Estimates, from a fitted model

For each compound: ML-estimated band gap E_g [eV]; ML-estimated Young's modulus [GPa]; ML-estimated volume per atom V₀ [Å³ per atom]; ML-estimated formation energy [eV/atom]
Hf3Ti4InP6Se26 1.03 34.2 25.6 -0.75
BeLi2Rb3SbSe5 2.27 28.1 27.7 -1.11
TiSiOs2 0.41 379 13.41 -0.68
LaSbTeSeO 0.56 59 25.6 -1.70
Al0.23Ga2.77Fe 0.40 173 15.82 -0.21
Na6NiS4O16 4.52 60 12.22 -1.88
Sc3Al2Si9Ag3Se27 1.79 42.5 24.8 -0.82
La2Sn2S7 1.52 79 23.0 -1.45